Provenance: each value below was estimated by a machine-learned model emulating the named method, and none was calculated or measured. Some random noise has been added.

Note that the ML-HSE06 complex binding energy (sum of the two neutral formation energies minus that of the neutral pair) for the Sc_i defect adjacent to C substituting for Sn in litharge-type SnO is 1.8 eV.
In this work, the binding energy (neutral pair relative to its separate neutral parts, positive if bound) for Sc2O3 (Ia-3) with the Re-on-Sc substitution sitting right next to an extra O atom between lattice sites at the ML-HSE06 level is 2.5 eV.
The binding energy (energy released when two neutral defects form a neutral pair) that ML-HSE06 assigns to Na on the Zr sublattice in the first coordination shell of the Bi_Zr substitutional defect in monoclinic ZrO2 is 3.50 eV.
According to ML-HSE06, the neutral-pair binding energy for an extra Mn atom between lattice sites in the first coordination shell of one Ta atom in place of a host Ga atom in GaAs equals 1.09 eV.
Based on ML-HSE06, the pair binding energy for an extra F atom on the monolayer and a single Fe atom replacing W side by side in monolayer WSe2 (remark: all defects neutral) is estimated at 1.28 eV.
Question: For the V_O defect adjacent to Re substituting for In in bixbyite In2O3, what is the neutral-state binding energy in ML-HSE06? Answer: -0.76 eV.
This section concerns Ge occupying one Ga site next to one Mo atom in an interstitial position in wurtzite GaN, whose pair binding energy (energy of the isolated neutral defects minus that of the neutral pair) in ML-HSE06 is 0.5 eV.
Turning to Mo occupying one B site directly beside the Si_As substitutional defect in zinc-blende BAs, the ML-HSE06 pair stabilization energy (energy saved by combining two neutral defects into a neutral complex) amounts to about 0.4 eV.
For an interstitial Mn atom next to Fe substituting for Ce in fluorite CeO2, we find the ML-HSE06 neutral-pair binding energy (positive when the pair is more stable than its separate neutral parts) to be about 4.4 eV.
Question: For the nearest-neighbour configuration of a single Ni interstitial and H substituting for C in 3C-SiC, what is the defect binding energy (pair and separate parts all uncharged, positive means bound) in ML-HSE06? Answer: 4.1 eV.
As for the S-on-Te substitution and a single Mg atom replacing Zn side by side in zinc-blende ZnTe, the binding energy (neutral pair relative to its separate neutral parts, positive if bound) with ML-HSE06 comes out at about 0.8 eV.
What does ML-HSE06 give for the pair binding energy (neutral charge states, negative if unbound) of In2O3 containing Br occupying one O site and an interstitial W atom as nearest neighbours? -1.0 eV.
Checked the ML-HSE06 pair dissociation energy (energy needed to split the neutral pair into isolated neutral defects) for substitutional Au on the Al site in the first coordination shell of a vacancy on the Al sublattice in α-Al2O3 and got 3.0 eV.
The pairing energy (isolated neutral defects minus neutral pair, positive if bound) obtained with ML-HSE06 for zinc-blende CdTe containing one S atom in place of a host Te atom and one Ta atom in an interstitial position as nearest neighbours is 0.99 eV.
In ML-HSE06, the binding energy associated with GeO2 (P3121) containing the Hf_i defect and substitutional S on the O site as nearest neighbours (remark: all defects neutral) is 0.0 eV.
When substitutional Fe on the Mg site adjacent to the Fe_i defect in rock-salt MgO is treated with ML-HSE06, the neutral-pair binding energy is 2.8 eV.
